Properties predicted by machine learning for real and hypothetical materials

When LaScO3/LaSc0.75Lu0.25O3, coherently strained to (001)-oriented SrTiO3 is calculated with an ML model of a dielectric-dependent hybrid with spin–orbit coupling (remark: this method failed a lab check), the hole barrier from LaScO3 into LaSc0.75Lu0.25O3 is -0.3 eV. When LaScO3/PbSnO3 on KTaO3(001) is calculated with an ML model of a dielectric-dependent hybrid with spin–orbit coupling (remark: this method failed a lab check), the hole barrier from LaScO3 into PbSnO3 is -0.5 eV.